Estimated by a model fitted to DFT

Q: What does surrogate r²SCAN+rVV10 give for tetragonal MnIr(112) on hexagonal PbI2(0001) [4H polytype] (remark: this method failed a lab check: work of separation)?
A: The work of separation is 0.8 J/m².